| Compound | Space group | Functional | Remark | Top optical phonon [cm-1] |
|---|---|---|---|---|
| Cu$_3$La$_{14}$Se$_{23}$ | F$\bar{4}$3m, #216 | ML-r2SCAN+rVV10 | without LO-TO splitting | 203 |
| ZnCd8Hg3Te8S4 | Cmc21 | ML-r2SCAN+rVV10 | without LO-TO splitting | 285 |
| Ga$_2$ZnSrS$_5$ | P2$_1$, #4 | ML-r2SCAN | without LO-TO splitting | 404 |
| iron(III) hydrogen pyrophosphate | P1, #1 | ML-r2SCAN+U | without LO-TO splitting | 2752 |
| Ga$_7$Fe$_9$O$_{24}$ | P1, #1 | ML-r2SCAN+U | without LO-TO splitting | 734 |
| LaGaTeO$_6$ | P4$_2$nm, #102 | ML-r2SCAN | without LO-TO splitting | 767 |
| Al$_2$GeS$_4$ | Pnma, #62 | ML-r2SCAN | without LO-TO splitting | 454 |
| GaBiN$_2$ | I$\bar{4}$2d, #122 | ML-r2SCANh | without LO-TO splitting | 691 |
| LuZn3Te3F21 | P4212 | ML-PBE0 | without LO-TO splitting | 643 |
| Bi$_2$TlTe$_4$ | R$\bar{3}$m, #166 | ML-r2SCAN+rVV10 | without LO-TO splitting | 134 |
| hafnium monoxide | P6$_3$/mmc, #194 | ML-r2SCAN | without LO-TO splitting | 520 |
| W$_2$Mg$_2$Gd$_2$NaRbO$_{12}$ | P$\bar{1}$, #2 | ML-r2SCAN+U | without LO-TO splitting | 864 |
| EuHBr | P4/nmm | ML-r2SCAN | without LO-TO splitting | 940 |
| C$_{11}$H$_{12}$ClN | P2$_1$, #4 | ML-r2SCAN+rVV10 | without LO-TO splitting | 3247 |
| ZnVO$_5$As | P2$_1$2$_1$2$_1$, #19 | ML-r2SCAN | without LO-TO splitting | 925 |
| Ti$_5$Zn$_3$Ni$_2$O$_{15}$ | Cmc2$_1$, #36 | ML-r2SCAN+U | without LO-TO splitting | 781 |
| U$_2$GdKO$_8$ | C2/c, #15 | ML-r2SCAN | without LO-TO splitting | 779 |
| Si$_9$Ru$_5$ | P$\bar{1}$, #2 | ML-r2SCAN | without LO-TO splitting | 500 |
| Mg2ZrSnO6 | R3 | ML-r2SCAN | without LO-TO splitting | 715 |
| Sr$_6$SSe$_5$ | P2$_1$2$_1$2$_1$, #19 | ML-r2SCAN+rVV10 | without LO-TO splitting | 210 |
| Ni$_{11}$Cd$_2$O$_{13}$ | Immm, #71 | ML-r2SCAN+U | without LO-TO splitting | 560 |
| Bi$_3$Ag$_6$GaAl$_2$Te$_{12}$ | P2, #3 | ML-r2SCAN+rVV10 | without LO-TO splitting | 326 |
| K2Rb2V2ReN7 | Fd-3m | ML-r2SCAN | without LO-TO splitting | 1089 |
| CrNSeS3 | C2/m | ML-r2SCAN+rVV10 | without LO-TO splitting | 1110 |